Estimates for ideal, clean interfaces

## Pm3̄m TbHg(110) on top of Fd3̄m Lu₂Sn₂O₇(110)
ML-estimated r2SCAN+rVV10 results
remark: this method failed a lab check: work of separation
work of separation: 2.7 J/m²